CdGeMn<sub>2</sub>S<sub>4</sub> in I-42m, calculated at 300 K / ML-r²SCAN / lattice thermal conductivity without isotope scattering: 2.7 W/m·K
As<sub>2</sub>Nb<sub>9</sub>S<sub>10</sub> in P-62m, (10-11) surface plane / ML-r²SCAN / vacuum work function: 4.6 eV
In<sub>5</sub>P<sub>6</sub>Pd<sub>9</sub>Se<sub>20</sub> in P422 / ML-r²SCAN / plasma energy ħω_p: 1.4 eV
Al<sub>2</sub>As<sub>3</sub>Cs<sub>3</sub> in P2<sub>1</sub>/m, calculated at 300 K / ML-r²SCAN+rVV10 / lattice thermal conductivity without isotope scattering: 0.8 W/m·K
HgO<sub>3</sub>Sb in P-31m, (10-11) surface plane / ML-r²SCAN+rVV10 / valence band maximum below the vacuum level: 7.2 eV
BaLuAgS3 in Cmcm, neutral Lu vacancy, Lu-rich / ML-r²SCAN / formation energy: 8.4 eV
a-SiAlO<sub>x</sub>N<sub>y</sub> (Si:Al = 96:4, O:N = 84:16) / an ML model of a learned potential / specific mass: 2.4 g cm⁻³
Br<sub>2</sub>CdSb<sub>2</sub> in R-3m / ML-r²SCAN / ε<sub>elec</sub> from r2SCAN: 6.9
C<sub>12</sub>H<sub>18</sub>Dy<sub>2</sub>Br<sub>2</sub>CaO<sub>20</sub> in P-1 / ML-r²SCAN+U+rVV10 / heat of formation: -1.3 eV/atom
P-4m2 AlInP2(100) [zincblende (110)] on Fd-3m ZnAl2O4(110) / ML-r²SCAN+rVV10 with HSE06 band edges / valence band offset E<sub>v</sub>(AlInP<sub>2</sub>) − E<sub>v</sub>(ZnAl<sub>2</sub>O<sub>4</sub>): 2.8 eV
a-La<sub>0.88</sub>Mg<sub>0.12</sub>O<sub>1.44</sub> / ML-r²SCAN+rVV10 (remark: a learned potential made the glass) / tensile modulus: 78 GPa
CaCd7Te16 in R-3, (0001) surface, from the bulk band edges / ML-HSE06 / valence band maximum below the vacuum level: 5.5 eV
Ba<sub>2</sub>CeO<sub>6</sub>Sn in Fm-3m / ML-r²SCAN / effective mass (holes): 1.8 m_0
amorphous Sn76K13P11 oxide / ML-r²SCAN with HSE06's shift (remark: a learned potential made the glass; this method failed a lab check) / estimated Tauc gap: 2.7 eV
yttrium monotelluride/InGaP<sub>2</sub>(001) metal-semiconductor junction / ML-r²SCAN / interface energy: -0.4 J/m²
Al<sub>3</sub>InZr<sub>12</sub> in P4/mmm, (201) surface plane / ML-r²SCAN / specific surface energy: 1.8 J/m²
Mg2AlVN4 in I-4 / ML-r²SCAN+rVV10 / compression modulus: 162 GPa
PdBi<sub>2</sub>/1L molybdenum diselenide / ML-r²SCAN+rVV10 with HSE06 band edges (remark: this method failed a lab check) / barrier height Φ<sub>Bn</sub>: 0.4 eV
FePt on AlGaN2(000-1) / ML-r²SCAN / interface energy: 2.1 J/m²
Be<sub>3</sub>CaSe<sub>4</sub> in P-43m / ML-r²SCAN / ε<sub>elec</sub> from r2SCAN: 5.3
MnO2 in Pnnm, Cl on O's site, in the growth that favours it most / ML-r²SCAN with HSE06 band edges (remark: further charges may be stable) / defect formation energy at mid-gap: 2.5 eV
cubic gallium antimonide (110) with a cubic vanadium dihydride (111) overlayer / ML-r²SCAN+rVV10 with HSE06 band edges (remark: this method failed a lab check) / barrier height Φ<sub>Bn</sub>: 0.4 eV
a-Ga<sub>0.37</sub>Te<sub>0.24</sub>Se<sub>0.39</sub> / ML-r²SCAN+rVV10 (remark: a learned potential made the glass) / tensile modulus: 31 GPa
hafnium tungstate in C2/c, (001) surface plane / ML-r²SCAN / valence band maximum below the vacuum level: 8.6 eV
ilmenite-type calcium stannate (01-12)/cubic ScNiSb(100) interface / ML-r²SCAN+rVV10 with HSE06 band edges / valence band offset E<sub>v</sub>(CaSnO<sub>3</sub>) − E<sub>v</sub>(ScNiSb): -4.0 eV
Hf<sub>6</sub>N<sub>9</sub>Rb<sub>2</sub> in P-3m1, (01-11) surface plane / ML-r²SCAN / specific surface energy: 0.9 J/m²
KCoO2 in P63/mmc / ML-HSE06 / estimated band-gap energy: 4.0 eV
CuS<sub>9</sub>ScSi<sub>2</sub>Y<sub>2</sub> in I-4, (211) surface plane / ML-r²SCAN / valence band maximum below the vacuum level: 5.8 eV
BrClH<sub>32</sub>Hg<sub>22</sub>O<sub>4</sub>P<sub>10</sub> in P-1 / ML-r²SCAN+rVV10 / effective mass (holes): 1.3 m_0
a-Si<sub>0.74</sub>As<sub>0.26</sub> / ML-r²SCAN+rVV10 (remark: a learned potential made the glass) / tensile modulus: 79 GPa
strontium zincate in Pna2<sub>1</sub>, point defect Li<sub>Zn</sub> / ML-r²SCAN with HSE06 band edges (remark: further charges may be stable) / (-/0) charge transition level above the VBM: 1.0 eV
Ca<sub>3</sub>OSe<sub>2</sub> in Cc, calculated at 300 K / ML-r²SCAN+rVV10 / lattice thermal conductivity without isotope scattering: 2.3 W/m·K